Machine-learning estimates for real and hypothetical materials (not calculations):

Calculations on the cubic ordered GaAs₀.₇₅P₀.₂₅(100) surface in P4̄3m, No. 215 (from the bulk band edges) with ML-DFT-HSE06 yield an EA of 3.42 eV.
With ML-DFT-HSE06, we obtain for the cubic ZrGe(100) surface in P2₁3, No. 198 (from the bulk band edges) an EA of 3.27 eV.